According to ML-r2SCAN+rVV10, 1L-PtS<sub>2</sub> supported on Sc(0001) has a W<sub>ad</sub> (unrelaxed) of 5.4 J m⁻².
At the ML-r2SCAN with HSE06's shift level, amorphous S<sub>33</sub>Ba<sub>32</sub>Se<sub>30</sub>Te<sub>5</sub> (remark: a learned potential made the glass; this method failed a lab check) shows a predicted optical band gap (Tauc) of 2.0 eV.
According to ML-GGA-PBEsol, La<sub>5</sub>GdO<sub>8</sub> (lanthanum gadolinium oxide) (P3m1, trigonal) has an incompressibility of 105 GPa.
According to an ML model of a dielectric-dependent hybrid + spin-orbit coupling, the junction between β-AlIn<sub>x</sub>Ga<sub>1−x</sub>O<sub>3</sub> (x = 0.5) and β-AlIn<sub>x</sub>Ga<sub>1−x</sub>O<sub>3</sub> (x = 0.25) on a (010) β-Ga<sub>2</sub>O<sub>3</sub> substrate (remark: this method failed a lab check) has a conduction band discontinuity ΔE<sub>c</sub> (positive if higher in the second layer) of 0.6 eV.
According to ML-HSE, a (001)-oriented surface of KSr<sub>2</sub>VO<sub>5</sub> (potassium strontium vanadium oxide) (I4/mcm, tetragonal) (from the bulk band edges) has an ionization potential of 3.4 eV.
According to ML-r²SCAN, a neutral W-site vacancy (V<sub>W</sub>) in W<sub>5</sub>MnB<sub>18</sub> (tungsten manganese boride) (P3m1, trigonal) (μ_W at the W-rich limit) has an E<sub>f</sub> of 3.4 eV.
At the ML-r²SCAN level, the (221) surface of PtRu (Pm-3m) shows a work function φ of 5.1 eV.
At the ML-r2SCAN+rVV10 with HSE06 band edges level, SrBi<sub>2</sub>O<sub>4</sub>(100) [C2/m] deposited on SrSe(100) [Fm-3m] shows a valence band discontinuity ΔE<sub>v</sub> (positive if higher in the film) of -0.9 eV.
According to ML-r2SCAN+rVV10 with HSE06 band edges, BaTiO<sub>3</sub>(100) [P4mm] deposited on NaTlO<sub>2</sub>(10-11) [R-3m] has a valence band discontinuity ΔE<sub>v</sub> (positive if higher in the film) of 0.3 eV.
According to ML-r2SCAN+rVV10, the Ca(110) [Fm-3m]/AlInP<sub>2</sub>(100) [P-4m2] [zincblende (110)] interface (remark: this method failed a lab check) has a work of separation of 1.9 J m⁻².
According to ML-r2SCAN+rVV10, a stack of two Ta<sub>2</sub>CS<sub>2</sub> monolayers (remark: this method failed a lab check) has a work of separation of 0.38 J m⁻².
At the ML-r2SCAN+rVV10 level, the PdS<sub>2</sub>(001) [Pbca]/CaO(100) [Fm-3m] interface, fit 2 (remark: this method failed a lab check) shows a work of separation of 0.4 J m⁻².
According to ML-r²SCAN, Ti3Cd on amorphous Al2O3 (remark: a learned potential made the glass; this method failed a lab check) has a metal gate effective work function of 3.7 eV.
According to ML-r²SCAN, Na4SeO5 (P-1) has a predicted band gap of 2.5 eV.
According to ML-r²SCAN, AlZn deposited on Al<sub>2</sub>O<sub>3</sub> (remark: a learned potential made the glass) has a W<sub>sep</sub> (unrelaxed) of 1.4 J m⁻².
At the ML-r2SCAN+rVV10 level, a (120)-oriented surface of caesium germanium chloride (Pna2<sub>1</sub>, orthorhombic) shows an ionization potential of 5.6 eV.